In place of calculations or measurements, all entries below give a machine-learned model's estimate of what the named method would yield. Some random noise has been added.

Applied to one Pt atom adsorbed on the sheet with one Cu atom adsorbed on the sheet as its nearest neighbour in monolayer WSe2, surrogate HSE06 gives the defect-pair binding energy (all species neutral, positive for attraction) as 1.19 eV.
Surrogate r2SCAN+rVV10 | Pt(111) on SiO2(001) (α-cristobalite structure) with 8.3 atoms/nm² of P where the two meet (remark: this method failed a lab check: a work of adhesion's change between two substrates) | separation energy per unit area (after relaxation, impurity kept on the side that minimizes the energy) | 1.9 J/m²
Modelling C at a site normally held by W directly beside the Zr interstitial in bulk 2H-WSe2 with surrogate HSE06, one finds that the neutral-pair binding energy (positive when the pair is more stable than its separate neutral parts) is 5.3 eV.
With surrogate r2SCAN, the relaxed separation work for an overlayer of K(110) on TaN-ended tungsten carbide-type TaN(10-11) with H at a dose of 1.4e15 cm^-2 at the buried interface (remark: not checked against measurements) is about 1.4 J/m2.
In the case of the Ce(001)-on-Zr-ended aluminium diboride-type ZrB2(0001) interface carrying N at 11.5 atoms per nm² (remark: this method has passed no lab check, and failed one on pairs that react), the work of separation (relaxed, with the impurity staying on whichever surface gives the lower energy) from surrogate r2SCAN+rVV10 is 4.3 J/m².
What does surrogate HSE06 give for the defect-pair binding energy (all species neutral, positive for attraction) of one Ge atom in place of a host Ga atom paired with the Hf interstitial at nearest-neighbour distance in β-Ga2O3? -0.06 eV.
The segregation energy (minimum dopant energy over interface sites minus its energy within the semiconductor) for Mo3Si on Si(111) with the B_i defect at the interface (remark: an idealized interface), according to surrogate r2SCAN, is -3.2 eV.
